# Values estimated by a neural network for real and hypothetical materials (not calculations)

We ran ML-HSE06 with spin–orbit coupling on the SiGe (Ge fraction 0.75)/SiGe (Ge fraction 0.1875) heterojunction, (001) orientation, at the in-plane lattice constant of Si (remark: this method failed a lab check) and found that its ΔEv (first layer relative to the second layer) is 0.59 eV.
We ran ML-HSE06 with spin–orbit coupling on the InGaP (In fraction 0.4375)/In0.5625Ga0.4375As0.125P0.875 heterojunction, (001) orientation, at the in-plane lattice constant of InP (remark: this method failed a lab check) and found that its ΔEv (first layer relative to the second layer) is 0.01 eV.
We ran ML-HSE06 with spin–orbit coupling on the InGaP (In fraction 0.8125)/In0.5Al0.4375Ga0.0625As0.875Sb0.125 heterojunction, (001) orientation, at the in-plane lattice constant of ZnSe (remark: this method failed a lab check) and found that its ΔEv (first layer relative to the second layer) is -0.55 eV.
When ZnO/GaP on In0.25Ga0.75N(10−10) is calculated with ML-HSE06 with spin–orbit coupling (remark: this method failed a lab check), the ΔEv (first layer relative to the second layer) is -0.68 eV.